Pnma GeS(100) on Pna21 CdP2(100) by ML-r2SCAN+rVV10 (remark: this method failed a lab check) -> work of separation (WoS) 0.48 J m⁻²
R-3 CaSnO3(10-14) on P-421m AgYTe2(100) by ML-r2SCAN+rVV10 (remark: this method failed a lab check) -> work of separation (WoS) 1.04 J m⁻²
KLuS2(10-11) (R-3m) with a VTc(100) (Pm-3m) overlayer by ML-r2SCAN+rVV10 (remark: this method failed a lab check) -> work of separation (WoS) 1.26 J m⁻²
ZrGe2(010) (Cmcm) with a Hf5Te4(100) (I4/m) overlayer by ML-r2SCAN+rVV10 (remark: this method failed a lab check) -> work of separation (WoS) 1.44 J m⁻²
FeSe2(101) (Pnnm) with an IrSi(101) (Pnma) overlayer by ML-r2SCAN+rVV10 (remark: this method failed a lab check) -> work of separation (WoS) 1.65 J m⁻²
RuGa2(001) (Fddd) with an YB2(10-11) (P6/mmm) overlayer by ML-r2SCAN+rVV10 (remark: this method failed a lab check) -> work of separation (WoS) 2.87 J m⁻²
Pmmn Cu3Ge(001) on Pmna PdP2O6(010) by ML-r2SCAN+rVV10 (remark: this method failed a lab check) -> work of separation (WoS) 0.83 J m⁻²
BP(110) (F-43m) with a Ge2Sb2Te5(0001) (P-3m1) overlayer by ML-r2SCAN+rVV10 (remark: this method failed a lab check) -> work of separation (WoS) 0.40 J m⁻²